All values below are estimates from a machine-learned model of what the named method would give, not calculations or measurements. Some random noise has been added.

For a system consisting of Li on Al's site next to interstitial Mo in wurtzite AlN (P63mc), the ML-hybrid DFT (HSE06) pairing energy (positive = bound) for neutral defects is 8.1 eV.
The table lists the ML-DFT (r2SCAN) best-site segregation energy for Si on a host lattice site at the Ge(110) face beneath a layer of FeGe (remark: an idealized interface) as about -0.5 eV.
The ML-DFT (r2SCAN) number for the relaxed work of separation (cost per unit area of detaching the film, with the impurity on the more favourable face) of Os(0001) deposited over 2/3 ML of C on B-terminated NbB2(0001) (aluminium diboride structure) (remark: not checked against measurements) is 2.55 J/m^2.
Checked the ML-DFT (r2SCAN) interfacial dopant segregation energy for an extra Ti atom between lattice sites at the interface of Rh2Ge on SiGe(100) (remark: an idealized interface) and got about -1.59 eV.
Result for H on Ge's site next to interstitial Mn in diamond-cubic Ge (Fd-3m), ML-hybrid DFT (HSE06) level, E_b (neutral pair from neutral constituents, positive if bound): 2.98 eV.
Our ML-hybrid DFT (HSE06) estimate of the pair binding energy for neutral defects (energy cost of separating the pair) for the (Ni_Ge–H_O) defect complex in α-quartz germanium dioxide is about 2.2 eV.
Next is the Co interstitial located at the SiGe(100)/ZrGe2 boundary (remark: an idealized interface), where ML-DFT (r2SCAN) puts the bulk-to-interface transfer energy (dopant energy at the best interface site minus that in the semiconductor) at -2.2 eV.
Here the binding energy (positive if bound) for neutral defects for a vacancy of Al next to Bi on Al's site in rhombohedral LaAlO3 (R-3c) is given by ML-hybrid DFT (HSE06) as about 5.48 eV.
